| Compound | Symmetry | System | Functional | Remark | Result |
|---|---|---|---|---|---|
| LaThSc₃Pd₃ | Cmmm | - | ML-DFT (r2SCAN) | - | formation energy -0.62 eV/atom |
| K₄Rb₂SBr₄ | R-3c | - | ML-r2SCAN+rVV10 | - | formation energy -1.78 eV/atom |
| Mg₂RuCa₃(100) surface | Pm | - | ML-DFT (r2SCAN) | - | surface energy per unit area 0.56 J/m2 |
| C₁₆H₁₆O₅S | P-1 | neutral missing O atom (V_O), O-rich chemical potentials | ML-r2SCAN+rVV10 | - | E_f 1.88 eV |
| Zr | P6₃/mmc | dilute solid solution of silver | ML-DFT (r2SCAN) | - | E_sol relative to the pure solute element 0.29 eV |
| BaSm₂V₂Te₄Se₁₀ | P-1 | - | ML-DFT (r2SCAN) | - | isotopically pure average lattice thermal conductivity at 300 K (r2SCAN, BTE) 0.52 W/m-K |
| gold(110)–single-layer α-In₂Se₃ (tetrahedral indium down) interface | - | - | ML-r2SCAN+rVV10 with HSE06 band edges | this method failed a lab check | electron barrier height 0.31 eV |
| tantalum disulfide contact to InAlP₂(001) | - | - | ML-r2SCAN with HSE06 band edges | this method failed a lab check | electron barrier height 1.15 eV |